Properties predicted by machine learning for real and hypothetical materials

Calculations on orthorhombic CrMnGe (Pnma) with ML-r²SCAN yield a plasma energy of 2.34 eV. Calculations on amorphous Fe64Sr36 oxynitride with 26% N with ML-r2SCAN+rVV10 (remark: a learned potential made the glass) yield a mass density ρm of 4.80 g/cm^3. Calculations on rhombohedral Bi(0001)/trigonal Ge2Sb2Te5(0001) with ML-r2SCAN+rVV10 (remark: this method failed a lab check) yield a work of separation of 0.36 J/m². With ML-HSE, we obtain for tetragonal KLi4MnNbTe4S2(100) (I-4m2) (from the bulk band edges) an IP of 5.64 eV. With ML-r2SCAN+U, we obtain for orthorhombic CoOF (Pmn21) (remark: without LO-TO splitting) a maximum zone-center phonon frequency (no LO-TO splitting) of 712 cm-1. Calculations on the Si0.5Ge0.5/Si0.375Ge0.625 interface, pseudomorphic on GaAs(001) with ML-HSE06 + SOC (remark: this method failed a lab check) yield a ΔEv (Si0.5Ge0.5 relative to Si0.375Ge0.625) of -0.07 eV. With ML-r²SCAN, we obtain for a neutral B vacancy in MoB4 (P63/mmc) (B-rich) a ΔEf of 1.91 eV. With ML-r²SCAN, we obtain for the (110) surface of Sc3AgN (C2/c) a vacuum work function of 3.16 eV. Calculations on monoclinic Rb2Be2Si8O19 (C2) with ML-r²SCAN yield a predicted E_gap of 5.70 eV. With an ML model of the study of adsorption in HSE06+D4 (starting from r2SCAN+rVV10's structures), we obtain for tetragonal MgRuSi4(321) (I4/mcm) a sulfur adsorption energy E_ads at the HSE06-D4 level of -1.80 eV. With ML-r²SCAN, we obtain for monoclinic K2AsO2(PO4) (C2/c) (remark: without LO-TO splitting) a maximum zone-center phonon frequency (no LO-TO splitting) of 1161 cm-1. With ML-r²SCAN, we obtain for TaSn2 on Si(110), with segregated Bi an interfacial energy of 1.07 J/m².